Estimated by a model fitted to DFT

Formula & Method & Remark & Work of separation [J/m²] \\
\hline
Pm-3m FeNi₃(110)/P6/mmm NbAu₂(10-11) & estimated r²SCAN+rVV10 & - & 3.9 \\
Fm-3m Pd(100)/P2₁/c Pd₇Se₂(001) & estimated r²SCAN+rVV10 & - & 3 \\
P63/mmc Pt2Si3(0001) on Fd-3m Ge(100) & estimated r²SCAN+rVV10 & this method failed a lab check: work of separation & 2.2 \\
Fm-3m TiC(100)/Fd-3m LiGa(110) & estimated r²SCAN+rVV10 & - & 1.4 \\
R-3 CaSnO3(10-14) on I-42d MgGeAs2(110) & estimated r²SCAN+rVV10 & - & 1.3 \\
Pa-3 PtAs2(100) on Fd-3m MgRh2O4(100) & estimated r²SCAN+rVV10 & - & 2.2 \\
Fm-3m ThN(100)/R-3m Sr₃V₂O₈(01-15) & estimated r²SCAN+rVV10 & this method failed a lab check: work of separation & 1.6 \\
Fm-3m TbTe(100)/Fm-3m VH₂(111) & estimated r²SCAN+rVV10 & - & 1 \\
Pm-3m PbTiO3(100) on Pa-3 RuS2(100) & estimated r²SCAN+rVV10 & - & 1.1 \\
Pnnm Pd₂B(101)/F-43m CuBr(110) & estimated r²SCAN+rVV10 & this method failed a lab check: work of separation & 1 \\
Be(0001) on top of C54-structured TiSi₂(001) & estimated r²SCAN+rVV10 & this method has passed no lab check, and failed one on pairs that react & 2.7 \\
Fm-3m HoTe(100)/P-62m TaN(11-20) & estimated r²SCAN+rVV10 & - & 1.8 \\
P-1 HfZrO₄(110) [baddeleyite (110)]/Pnma AlO₂H(100) & estimated r²SCAN+rVV10 & - & 1.1 \\
Imma Ca₃GeO(110)/P-3m1 MgBr₂(0001) & estimated r²SCAN+rVV10 & - & 0.4 \\
Fd-3m ZrMo₂(111)/P-6m2 LiPd(0001) & estimated r²SCAN+rVV10 & - & 4.1 \\
Pa-3 CuS2(110) on R3c BiFeO3(11-20) & estimated r²SCAN+rVV10 & this method failed a lab check: work of separation & 1.1 \\